Estimates for ideal, clean interfaces

P63/mmc Re(10-10) on F-43m GaAs(111)A
functional: estimated r2SCAN+rVV10
remark: this method failed a lab check: work of separation
interfacial work of separation: 2.63 J/m²

Pm-3m LaPd₃(111)/Fd-3m LaNi₂(111) stack
functional: estimated r2SCAN+rVV10
interfacial work of separation: 2.31 J/m²

R-3m Y₂C(0001)/P4/mmm MnGa(001) stack
functional: estimated r2SCAN+rVV10
interfacial work of separation: 2.68 J/m²

Pm-3m TbHg(110)/I-42d AgInSe₂(101) stack
functional: estimated r2SCAN+rVV10
remark: this method failed a lab check: work of separation
interfacial work of separation: 1.78 J/m²

I4/mmm Gd₂BiO₂(103)/Pm-3m MgAu(111) stack
functional: estimated r2SCAN+rVV10
interfacial work of separation: 1.19 J/m²

I4/mcm Hf₂Si(001)/P6₃/mmc TiSe(10-10) stack
functional: estimated r2SCAN+rVV10
interfacial work of separation: 2.83 J/m²

P-3m1 Ge2Sb2Te5(0001) on P-31m InSiTe3(0001)
functional: estimated r2SCAN+rVV10
interfacial work of separation: 0.33 J/m²

P-31c Ti₆O(0001)/Fm-3m Rb₂Se(111) stack
functional: estimated r2SCAN+rVV10
remark: this method failed a lab check: work of separation
interfacial work of separation: 0.72 J/m²

R-3m Ca₂PI(10-14)/Pa-3 MgSe₂(110) stack
functional: estimated r2SCAN+rVV10
interfacial work of separation: 0.95 J/m²

Pm-3m RbCaF₃(100)/Pnnm PtO₂(110) stack
functional: estimated r2SCAN+rVV10
interfacial work of separation: 1.47 J/m²

Fm-3m Al(100)/I4/mcm AgAuF₄(100) stack
functional: estimated r2SCAN+rVV10
remark: this method failed a lab check: work of separation
interfacial work of separation: 4.09 J/m²

P3₁21 IrGe₄(0001)/P6₃/mmc Zr(0001) stack
functional: estimated r2SCAN+rVV10
interfacial work of separation: 3.88 J/m²

Fm-3m Cu(100)/R3m InSe(0001) stack
functional: estimated r2SCAN+rVV10
remark: this method failed a lab check: work of separation
interfacial work of separation: 0.78 J/m²

I4/mmm Ca₂ZnN₂(001)/P-4m2 Ga₂AsP(001) [zincblende (100)] stack
functional: estimated r2SCAN+rVV10
interfacial work of separation: 1.16 J/m²

R-3m Bi(0001)/Pm-3m TiRu(111) stack
functional: estimated r2SCAN+rVV10
interfacial work of separation: 2.43 J/m²

R-3m RbHoS₂(10-14)/Cmc2₁ Si₂N₂O(100) stack
functional: estimated r2SCAN+rVV10
interfacial work of separation: 1.32 J/m²

P6₃/mmc Ti₂GaN(0001)/Pnma YF₃(010) stack
functional: estimated r2SCAN+rVV10
remark: this method failed a lab check: work of separation
interfacial work of separation: 1 J/m²

P6₃/mmc Ru(10-10)/R-3m Sr₂NI(11-20) stack
functional: estimated r2SCAN+rVV10
remark: this method failed a lab check: work of separation
interfacial work of separation: 1.67 J/m²

Cmc2₁ K₂S₃(110)/C2/m As₂Te₃(001) stack
functional: estimated r2SCAN+rVV10
interfacial work of separation: 0.31 J/m²

Fd-3m NdMg₂(110)/P4/mmm PdHg(110) stack
functional: estimated r2SCAN+rVV10
interfacial work of separation: 2.32 J/m²

Pnma Ir2Si(100) on Pm-3m SrTl(110)
functional: estimated r2SCAN+rVV10
interfacial work of separation: 2.94 J/m²

P6/mmm YCu5(11-21) on I41/amd Sn(110)
functional: estimated r2SCAN+rVV10
interfacial work of separation: 2.42 J/m²

Fd-3m ScNi₂(110)/Fm-3m CoSi₂(110) stack
functional: estimated r2SCAN+rVV10
interfacial work of separation: 4.09 J/m²

P63/mmc Er(10-11) on P42/mnm TiO2(110)
functional: estimated r2SCAN+rVV10
remark: this method failed a lab check: work of separation
interfacial work of separation: 3.41 J/m²

F-43m BeTe(111)A/P6₃/mmc YSF(0001) stack
functional: estimated r2SCAN+rVV10
interfacial work of separation: 1.63 J/m²

Cmcm YGe₃(010)/C2/m Sr₂Ru₃O₁₀(10-1) stack
functional: estimated r2SCAN+rVV10
interfacial work of separation: 4.47 J/m²

Pnma SrCaSi(100)/R-3c FeBO₃(10-11) stack
functional: estimated r2SCAN+rVV10
interfacial work of separation: 2.22 J/m²

Pm-3m ZrIr3(100) on Pa-3 RuSe2(100)
functional: estimated r2SCAN+rVV10
remark: this method failed a lab check: work of separation
interfacial work of separation: 2.7 J/m²

Im-3m V(110)/I4₁/amd NbBO₄(100) stack
functional: estimated r2SCAN+rVV10
remark: this method failed a lab check: work of separation
interfacial work of separation: 3.06 J/m²

Pm-3m Mg₃NF₃(100)/F-43m InAs(100) stack
functional: estimated r2SCAN+rVV10
interfacial work of separation: 0.92 J/m²

RuAl(110) on Mo2N(100) (anti-anatase structure)
functional: estimated r2SCAN+rVV10
remark: this method has passed no lab check, and failed one on pairs that react
interfacial work of separation: 3.83 J/m²

P-3m1 Sc2C(01-11) on Pm-3m LuMg(100)
functional: estimated r2SCAN+rVV10
interfacial work of separation: 1.9 J/m²